Estimated by a model fitted to DFT

We ran surrogate DFT-HSE06 on Be on Si's site next to C on O's site in α-quartz SiO2 (P3221) (remark: shallow levels aren't counted) and found that its transition level ε(-1/0) measured from the VBM is 4.85 eV.
When an As–Hf defect pair (As$_{\mathrm{In}}$–Hf$_{\mathrm{In}}$) in InP is calculated with surrogate DFT-HSE06, the binding energy E$_{b}$ (Fermi energy at the conduction band edge, positive means attraction) is 0.23 eV.
We ran surrogate DFT-HSE06 on an Ag–O defect pair (Ag$_{\mathrm{Ga}}$–O$_{\mathrm{Ga}}$) in monoclinic Ga$_{2}$O$_{3}$ (remark: shallow levels aren't counted) and found that its transition level ε(-2/-1) measured from the VBM is 3.23 eV.
We ran ML-predicted DFT-HSE06 on an As–Mo defect pair (As$_{\mathrm{Te}}$–Mo$_{\mathrm{Cd}}$) in CdTe and found that its binding energy E$_{b}$ (As$_{\mathrm{Te}}^{-1}$ + Mo$_{\mathrm{Cd}}^{+1}$ ⇌ (As$_{\mathrm{Te}}$-Mo$_{\mathrm{Cd}}$)$^{0}$, positive means attraction) is 0.56 eV.
When a Si–Te defect pair (Si$_{\mathrm{Ce}}$–Te$_{\mathrm{O}}$) in cubic CeO$_{2}$ is calculated with estimated DFT-HSE06 (remark: shallow levels aren't counted), the transition level ε(+4/+6) measured from the VBM is 0.83 eV.
We ran estimated DFT-HSE06 on Be on Ga's site next to interstitial Ga in wurtzite GaN (P63mc) (remark: shallow levels aren't counted) and found that its transition level ε(0/+2) measured from the VBM is 2.94 eV.
We ran ML-DFT-r2SCAN on Mn migration by the interstitial mechanism in Cu2O (Pn-3m) (cuprite, charge +1) and found that its migration barrier is 0.5 eV.
When a Be–La defect pair (Be$_{\mathrm{Zr}}$–La$_{\mathrm{Zr}}$) in monoclinic ZrO$_{2}$ (No. 14) is calculated with ML-DFT-HSE06 (remark: shallow levels aren't counted), the transition level ε(-3/-1) measured from the VBM is 2.02 eV.
We ran surrogate DFT-r2SCAN on V$_{\mathrm{O}}$-mediated As$_{\mathrm{O}}$ diffusion in rhombohedral LiTaO$_{3}$ (q = +1) and found that its migration barrier is 2.47 eV.
When a Na–Si defect pair (Na$_{\mathrm{Ga}}$–Si$_{\mathrm{In}}$) in CuAu-I ordered InGaAs$_{2}$ (ordered mixed crystal) is calculated with estimated DFT-HSE06, the binding energy E$_{b}$ (Na$_{\mathrm{Ga}}^{-2}$ + Si$_{\mathrm{In}}^{+1}$ ⇌ (Na$_{\mathrm{Ga}}$-Si$_{\mathrm{In}}$)$^{-1}$, positive means attraction) is 0.76 eV.
We ran estimated DFT-HSE06 on a Mo–P defect pair (Mo$_{\mathrm{Hf}}$–P$_{\mathrm{O}}$) in baddeleyite-type HfO$_{2}$ (remark: shallow levels aren't counted) and found that its transition level ε(-2/-1) measured from the VBM is 4.8 eV.
When a Cl–Zn defect pair (Cl$_{\mathrm{O}}$–Zn$_{\mathrm{Ti}}$) in anatase (TiO$_{2}$) is calculated with ML-estimated DFT-HSE06, the binding energy E$_{b}$ (Fermi energy at mid-gap, positive means attraction) is 0.85 eV.